Compound & Space group & System & Functional & Remark & Charge-state transition level (0/-) referenced to the VBM [eV] \\
\hline
SrBi$_{2}$Ta$_{2}$O$_{9}$ & Cmc2$_{1}$, No. 36 & W replacing Ta ($\mathrm{W_{Ta}}$) & ML-DFT-HSE06 & further charges may be stable & 3.78 \\